crystal; method; remark; hole barrier from the first layer into the second [eV]
Ge/In0.25Al0.5625Ga0.1875As0.625Sb0.375 interface on a (110) Ge substrate; ML-HSE06 + SOC; this method failed a lab check; 0.21